| Crystal | Space group | Case | Method | Remark | Result |
|---|---|---|---|---|---|
| LuTa5Ag2Sn2 (112) | I4/mmm | - | ML-DFT-r2SCAN | - | vacuum work function 3.99 eV |
| single-layer BiOBr/IrO2(110) interface | - | - | ML-r2SCAN+rVV10 with HSE06 band edges | this method failed a lab check | n-type barrier height 0.07 eV |
| Y2TeSe2 | R3m | Y monovacancy, at the defect's most favorable μ limit | ML-r2SCAN+rVV10 with HSE06 band edges | further charges may be stable | formation energy for EF in the middle of the band gap 1.94 eV |
| Y(0001)/ZrO2(100) (polar orthorhombic hafnia type) interface | - | - | ML-r2SCAN+rVV10 with HSE06 band edges | - | n-type barrier height 0.98 eV |
| BiSbO2S (001) | Pnma | - | ML-RPBE | - | E_ads of OH (RPBE) 1.21 eV |
| HfC on Ga2AsSb(001) | - | - | ML-DFT-r2SCAN | - | interfacial energy σ 0.95 J m⁻² |
| Bi4MnS7 | P-3m1 | calculated at 300 K | ML-r2SCAN+rVV10 | - | lattice thermal conductivity without isotope scattering 1.78 W m-1 K-1 |
| P-3m1 Nd2O2Se(01-11) on P3221 SiO2(01-11) | - | - | ML-r2SCAN+rVV10 with HSE06 band edges | 4f levels left out | valence band offset Ev(Nd2O2Se) − Ev(SiO2) 3.25 eV |
| Zn on α-Ga2O3(11-20) | - | - | ML-DFT-r2SCAN | - | interfacial energy σ 0.48 J m⁻² |
| Mg3Co2Zn3 | P-62m | (11-21) surface | ML-DFT-r2SCAN | - | vacuum work function 3.86 eV |
| Sr6MnN5 | P4/mbm | neutral N monovacancy, N-rich | ML-DFT-r2SCAN | - | ΔEf 1.86 eV |
| P-6m2 WC(10-10) on P4/nmm BaHfN2(001) | - | - | ML-r2SCAN+rVV10 with HSE06 band edges | this method failed a lab check | n-type barrier height 1.75 eV |
| YZr2Pt2AuSb4 | I-42d | - | ML-DFT-r2SCAN | - | shear modulus G 50 GPa |
| amorphous Ba–Sb–Se (23 at.% Ba, 15 at.% Sb and 62 at.% Se) | - | - | ML-r2SCAN+rVV10 | a learned potential made the glass | formation energy per atom -0.86 eV atom⁻¹ |
| Mg3MnAl6ZnS14 | R3m | calculated at 300 K | ML-DFT-r2SCAN | - | lattice thermal conductivity without isotope scattering 8.1 W m-1 K-1 |
| Sr3Y2P4 | C2/c | - | ML-DFT-HSE06 | - | high-frequency relative permittivity 7.58 |
| cubic ScSe(100) on PbFCl-type LaSF(001) | - | - | ML-r2SCAN+rVV10 with HSE06 band edges | this method failed a lab check | n-type barrier height -0.36 eV |
| BiTa on amorphous HfO2 | - | - | ML-DFT-r2SCAN | a learned potential made the glass | unrelaxed work of separation 0.27 J m⁻² |
| SrSiN2 | Pna21 | Sr migration by the vacancy mechanism, charge: 2, path: the easiest | ML-HSE06 on a learned potential's paths | - | migration energy ΔEm 1.10 eV |
| ordered Ga1.5Al0.5O3 (010) | P2_1/m | - | ML-DFT-r2SCAN | - | ionization potential (IP) 7.13 eV |
| Rb2MnS2 | Ibam | - | ML-r2SCAN+rVV10 | - | me* 0.40 m_0 |
| Sr3Fe(BO3)3 | R-3 | - | ML-r2SCAN+U | - | formation energy from the elements -2.91 eV atom⁻¹ |
| Rb2AgBr3 | Pnma | - | ML-r2SCAN+rVV10 | - | formation energy from the elements -1.49 eV atom⁻¹ |
| HfV6Sn4 | R-3m | - | ML-DFT-r2SCAN | - | bare plasma frequency ωpl 2.00 eV |